Estimates for ideal, clean interfaces

| Formula | Functional | Remark | Work per unit area to separate the interface into two free surfaces [J m⁻²] |
|---|---|---|---|
| Pm-3m HoRh(111) on P63/mmc Pm(0001) | ML-r2SCAN+rVV10 | - | 2.9 |
| Fm-3m NdSb(100) on Pnma PbCl2(001) | ML-r2SCAN+rVV10 | this method failed a lab check: work of separation | 0.4 |
| HfSi(001) deposited on Sr₃SnO(100) | ML-r2SCAN+rVV10 | - | 1.4 |
| WSi₂(110) deposited on HfRu(100) | ML-r2SCAN+rVV10 | - | 4.8 |
| VB(010) deposited on RuO₂(110) | ML-r2SCAN+rVV10 | - | 4.4 |
| ZrSiO₄(100) deposited on InVO₄(010) | ML-r2SCAN+rVV10 | - | 2.1 |
| LuS(100) deposited on Nb₄AlC₃(0001) | ML-r2SCAN+rVV10 | - | 2.3 |
| Cu₃Sn(001) deposited on BaCO₃(001) | ML-r2SCAN+rVV10 | this method failed a lab check: work of separation | 0.5 |